We used a machine-learned model to estimate what the named method would give for every value below; these are not calculations or measurements. Some random noise has been added.

System: C on the Si sublattice at the junction of IrGa (relaxed from COD 1523837) and Si(111) (remark: an idealized interface); functional: ML-r2SCAN; segregation energy (dopant energy at the best interface site minus that inside the semiconductor): -0.7 eV.
For a system consisting of the W/Ge(111) interface with the Ag interstitial (remark: an idealized interface), the ML-r2SCAN interfacial segregation energy is about -2.1 eV.
At the ML-r2SCAN level, the interface segregation energy for the Ag interstitial at the interface of TiSi2 on Ge(110) (remark: an idealized interface) is -2.32 eV.
Note that the ML-r2SCAN segregation energy (energy change on moving the dopant from inside the semiconductor to its most stable interface site) for the Zr5Si3/Si(111) heterointerface hosting the Cu interstitial (remark: an idealized interface) is about -1.2 eV.
With the ML-r2SCAN functional, the interfacial dopant segregation energy for interstitial N in the interfacial region of a-Y0.6B0.4O1.5/Si(001) (remark: an idealized interface; a learned potential made the glass) works out to -1.31 eV.
When the Pt interstitial at the Hf2Cu/Si(110) interface (remark: an idealized interface) is treated with ML-r2SCAN, the segregation energy per dopant atom is about -2.9 eV.
ML-r2SCAN predicts the segregation energy (final minus initial energy as the dopant leaves the semiconductor interior for the best interface site) for H at an interstitial site at the boundary between Si(001) and a film of a-Zr0.9Y0.1O1.95 (remark: an idealized interface; a learned potential made the glass) to be -0.8 eV.
Applied to Zn at a site normally held by Si at the buried interface of Y-covered SiGe(001) (remark: an idealized interface), ML-r2SCAN gives the segregation energy (final minus initial energy as the dopant leaves the semiconductor interior for the best interface site) as -1.76 eV.
What does ML-r2SCAN give for the energy of segregation (dopant at the optimal interface site minus dopant in the semiconductor) of the F interstitial at the interface of Er5Si3 (Mn5Si3 type) on SiGe(001) (remark: an idealized interface)? -3.23 eV.
